Surrogate-model predictions

[ML-r2SCAN] AuCu12 (No. 139): ω_p = 7.03 eV
[ML-r2SCAN] Mn3FeCoIrRu9 (No. 21): ω_p = 3.41 eV